Surrogate-model predictions

Q: What does estimated r2SCAN+rVV10 give for Fm-3m Cu (100) with a P-31c Ti3O (0001) overlayer?
A: The interface separation energy is 4.3 J m-2.

Task: estimate the estimated r2SCAN+rVV10 result for I-42d CuInSe2 (110) with a Fm-3m Li2Se (110) overlayer.
Answer: interface separation energy 0.99 J m-2

Task: estimate the estimated r2SCAN+rVV10 result for Fm-3m TiN (100) with a Pnnm CuSe2 (101) overlayer.
Answer: interface separation energy 1.21 J m-2

Q: What does estimated r2SCAN+rVV10 give for P63mc ZnS (0001)A [4H polytype] with a P63/mmc Ti2AlN (0001) overlayer (remark: this method failed a lab check: work of separation)?
A: The interface separation energy is 2.24 J m-2.

Q: What does estimated r2SCAN+rVV10 give for P-3m1 Pr2O2S (0001) with a Pnma PtGe (011) overlayer (remark: this method failed a lab check: work of separation)?
A: The interface separation energy is 1 J m-2.

Q: What does estimated r2SCAN+rVV10 give for P6/mmm AlB2(0001) on P-31c Ti3O(0001)?
A: The interface separation energy is 7.16 J m-2.

Q: What does estimated r2SCAN+rVV10 give for Fm-3m KI (100) with a P63mc GaN (10-10) overlayer?
A: The interface separation energy is 0.69 J m-2.

Task: estimate the estimated r2SCAN+rVV10 result for Cmcm Ta3N5 (110) with an I-42m Cu2ZnGeS4 (001) overlayer.
Answer: interface separation energy 0.93 J m-2